Predictions of a model fitted to DFT for real and hypothetical materials (not simulated directly).

We ran ML-r²SCAN on the Nb3Au2/β-Ga2O3(100) metal-semiconductor junction and found that its interface energy is -0.32 J/m².

When monoclinic ZnBi3 (#6) is calculated with ML-r2SCAN+rVV10, the predicted band gap is 0.00 eV.

We ran ML-r²SCAN on Na4WSe4S (P3) and found that its shear modulus is 7.9 GPa.

We ran ML-r²SCAN on monoclinic CaTa2Ni4 (#12) and found that its plasma frequency is 2.97 eV.